Crystal  Symmetry  Theory  Average interband ε₂ between 800 and 2500 nm
La2Si2AgPt2  Immm  ML-DFT-r2SCAN  29.9
Ti6OF  P-31c  ML-DFT-r2SCAN  35.6
ScHfRhAu  F-43m  ML-DFT-r2SCAN  19.8
Ti3B  Pmn21  ML-DFT-r2SCAN  42.6
CaAgNaSn  F-43m  ML-DFT-r2SCAN  11.4
AuZn2Ge  P63/mmc  ML-DFT-r2SCAN  43.0
Y2MoZr  R-3m  ML-DFT-r2SCAN  40.3
In3Se  Imm2  ML-r²SCAN+rVV10  27.7
PuAu2Ge2  I4/mmm  ML-DFT-r2SCAN  35.7
Mg13Mn3Ni3Pd2Au3  Cm  ML-DFT-r2SCAN  45.9
La4Au3O4S4  I-42m  ML-DFT-r2SCAN  1.4
TmNi6Cu6  Immm  ML-DFT-r2SCAN  46.8